formula, space group, theory, mean electron mass [m_e]
Rb2Cd2Si2S7, P-31m, ML-r2SCAN meta-GGA, 0.36
AcSc2Rb3Se6, "C2/m, monoclinic", ML-r2SCAN+rVV10, 0.83
SnEr2I2, "R-3m, rhombohedral", ML-r2SCAN+rVV10, 0.35
RhCd2F7, "C2/m, monoclinic", "ML-HSE06 with spin-orbit coupling where it matters, over all directions", 1.05
LaRb2Cl5, "Pnma, orthorhombic", ML-r2SCAN meta-GGA, 29
ZrLa2CaO6, "R3, rhombohedral", ML-r2SCAN meta-GGA, 2.8
NaVH3BP2O10, C2/c, ML-r2SCAN+U, 15.3
CaCs2I3Br, "Immm, orthorhombic", ML-r2SCAN+rVV10, 0.49